Estimates for ideal, clean interfaces

ML-estimated r2SCAN+rVV10 predicts that LiZnP(110) (F$\bar{4}$3m) covered by AlGaAs$_2$(100) (P$\bar{4}$m2) [zincblende (110)] has a work of interfacial separation of 1.72 J/m^2.

ML-estimated r2SCAN+rVV10 gives K$_3$P(10$\bar{1}$0) (P6$_3$/mmc) covered by Ta$_2$O$_5$(100) (C2/c) a work of interfacial separation of 0.77 J/m^2.

ML-estimated r2SCAN+rVV10 predicts that Zr(10$\bar{1}$0) (P6$_3$/mmc) covered by Mo(100) (Im$\bar{3}$m) has a work of interfacial separation of 4.85 J/m^2.

ML-estimated r2SCAN+rVV10 gives BaS(100) (Fm$\bar{3}$m) covered by SiC$_2$N$_4$(100) (Pn$\bar{3}$m) a work of interfacial separation of 0.75 J/m^2.

ML-estimated r2SCAN+rVV10 gives CdF$_2$(111) (Fm$\bar{3}$m) covered by CaCd$_2$As$_2$(0001) (P$\bar{3}$m1) a work of interfacial separation of 0.53 J/m^2.

ML-estimated r2SCAN+rVV10 gives KF(100) (Fm$\bar{3}$m) covered by RbDyS$_2$(10$\bar{1}$1) (R$\bar{3}$m) a work of interfacial separation of 0.27 J/m^2.

ML-estimated r2SCAN+rVV10 predicts that Cs$_2$O(0001) (R$\bar{3}$m) covered by NbAs(101) (I4$_1$md) (remark: this method failed a lab check: work of separation) has a work of interfacial separation of 0.75 J/m^2.

ML-estimated r2SCAN+rVV10 gives WSi$_2$(101) (I4/mmm) covered by Rh(110) (Fm$\bar{3}$m) a work of interfacial separation of 5.15 J/m^2.